Estimates from a network trained on simulations for real and hypothetical materials (not calculations).

1. Tm2O2S(0001) with a Ca3V2O8(100) overlayer: ML-r²SCAN+rVV10 with HSE06 band edges (remark: 4f levels left out) conduction offset (film less substrate) -1.2 eV
2. cubic C(110) with a Sr4P2O(101) overlayer, lattice match 2: ML-r²SCAN+rVV10 with HSE06 band edges conduction offset (film less substrate) -2.5 eV